| compound | space group | case | theory | remark | result |
|---|---|---|---|---|---|
| RhSi(001) (FeSi type) covered by CoAl(110) | - | - | ML-r2SCAN+rVV10 | this method failed a lab check | work of interfacial separation per unit area 3.3 J/m2 |
| PtGaNbO6 | P42nm | (100) surface, from the bulk band edges | ML-DFT-r2SCAN | - | VBM depth below vacuum 7.6 eV |
| amorphous Ga84Al11La5 oxide | - | - | ML-DFT-r2SCAN | a learned potential made the glass | ΔE_form -2.4 eV per atom |
| NaAg3O4 | Pm-3n | (111) surface | ML-DFT-r2SCAN | - | γ_surf 0.8 J/m2 |
| YPt₃/AlGaN₂(101̄0) interface | - | - | ML-r2SCAN with HSE06 band edges | this method failed a lab check | electron Schottky barrier 2.2 eV |
| phosphorus in titanium at 550 K | - | - | ML-DFT-r2SCAN | - | ΔG_seg at grain boundaries -0.7 eV |
| Pm-3m SrTiO3(100) on Pnma Sr3GeO(010) | - | - | ML-r2SCAN+rVV10 with HSE06 band edges | - | valence band step from Sr₃GeO to SrTiO₃ -3.4 eV |
| NiTi₂AsO₆ | Amm2, orthorhombic | - | ML-r2SCAN+rVV10 | - | estimated Eg 0.6 eV |
| Imma Zn₂SnO₄(101) [spinel (111)] deposited on P4/nmm SmSF(001) | - | - | ML-r2SCAN+rVV10 | this method failed a lab check | interface separation energy 0.9 J/m2 |
| C16H18N2O3 | P21 | at 300 K | ML-r2SCAN+U | - | κL (isotopically pure) 1.3 W/(m·K) |
| Pmc2₁ ScAlN₂(010) [wurtzite (10-10)]/Fm3̄m MgO(100) heterostructure | - | - | ML-r2SCAN+rVV10 with HSE06 band edges | - | valence band step from MgO to ScAlN₂ 2.1 eV |
| BaCu₂P₄ | Fddd, orthorhombic | (001) facet | ML-DFT-r2SCAN | - | γ_surf 0.7 J/m2 |
| a-Si₀.₆₇P₀.₁₈Al₀.₁₅O₂.₀₂ | - | - | ML-r2SCAN+rVV10 | a learned potential made the glass | Young's modulus 66 GPa |
| amorphous Mn69Rh19Si12 oxide | - | - | ML-DFT-HSE06 | a learned potential made the glass | estimated bandgap energy with band tails included 3.4 eV |
| InGeSe₃ | P3̄1m, trigonal | - | ML-DFT-r2SCAN | - | modulus of rigidity (G) 13 GPa |
| P3̄m1 La₂O₂Se(011̄1) deposited on P4₂/mnm MgF₂(101) | - | - | ML-r2SCAN+rVV10 | this method failed a lab check | interface separation energy 0.8 J/m2 |